About these data: all values are estimated by a machine-learned model of the named method and are neither calculated nor measured. Some random noise has been added.

Within surrogate HSE06, the pairing energy (isolated neutral defects minus neutral pair, positive if bound) for the Na_i defect as a nearest neighbour of an extra Cr atom between lattice sites in cuprite Cu2O comes to 2.1 eV.
If surrogate HSE06 is used for Ni substituting for W and the Nb-on-W substitution on neighbouring sites in bulk 2H-WSe2, the resulting defect binding energy (pair and separate parts all uncharged, positive means bound) is 0.50 eV.
System: In(101) on TiN(110) (rock salt structure) with 1.06 ML of O between them (remark: this method has passed no lab check, and failed one on pairs that react); functional: surrogate r2SCAN+rVV10; work of separation after relaxation: 1.53 J/m².
With surrogate r2SCAN, the energy of segregation (dopant at the optimal interface site minus dopant in the semiconductor) for one Na atom in an interstitial position in the interfacial region of PdGa5/Si(110) (remark: an idealized interface) is -1.4 eV.
In the surrogate r2SCAN description of the Mo interstitial at an interface site in the amorphous Al0.9Mg0.1O1.45/SiGe(001) stack (remark: an idealized interface; a learned potential made the glass), the segregation energy per atom (most stable interface position minus a position inside the semiconductor) is -0.2 eV.
The binding energy for Cl at a site normally held by O and a single Cu interstitial side by side in wurtzite ZnO (remark: all defects neutral), according to surrogate HSE06, is -0.5 eV.
Surrogate HSE06 puts the association energy (energy released on pairing, with all species neutral) for Mo occupying one In site adjacent to Mg on the In sublattice in InGaAs2 at 0.23 eV.
With the surrogate r2SCAN functional, the segregation energy (energy change on moving the dopant from inside the semiconductor to its most stable interface site) for a single O interstitial at the boundary between Ge(110) and a film of ZrZn (remark: an idealized interface) works out to -3.4 eV.
Next is the Sb(0001)/TaN-ended ε-TaN-type TaN(11-21) boundary decorated with 10.0 O atoms per square nanometre (remark: this method has passed no lab check, and failed one on pairs that react), where surrogate r2SCAN+rVV10 puts the work of separation (relaxed separated slabs minus the joined interface, per unit area, with the impurity on its preferred side) at 0.40 J/m2.
System: an overlayer of Co(0001) on Ti-ended Ti5Si3(0001) (Mn5Si3 structure) with 1.3e15 atoms/cm² of O at the buried interface (remark: not checked against measurements); functional: surrogate r2SCAN; work of adhesion (energy per area to part the interface into relaxed surfaces, leaving the impurity where the energy is lower): 1.65 J/m².
The value we adopt for the surrogate r2SCAN+rVV10 work of separation (relaxed separated slabs minus the joined interface, per unit area, with the impurity on its preferred side) of the TiAl(101)/HfO2(111) (baddeleyite structure) boundary decorated with O at an areal density of 6.2 nm^-2 (remark: this method failed a lab check: a work of adhesion's change between two substrates) is 1.5 J/m².
The value we adopt for the surrogate r2SCAN energy of segregation (dopant at the optimal interface site minus dopant in the semiconductor) of the Zr interstitial placed at the V3Ge-on-Si(111) interface (remark: an idealized interface) is -2.7 eV.
Property: interstitial trapping energy; system: Ge (Fd-3m) containing interstitial Pd attached to a vacancy decorated with three C on adjacent substitutional sites (remark: all defects neutral); surrogate HSE06 value: 3.32 eV.
